(11$\bar{2}$0) Co$_{2}$Mn surface (No. 164) / ML-DFT (r2SCAN) / work function Φ: 4.59 eV
K(110) deposited on BaSO$_{4}$(100) (baryte structure) / ML-r²SCAN+rVV10 (remark: this method failed a lab check) / W$_{sep}$: 0.27 J m-2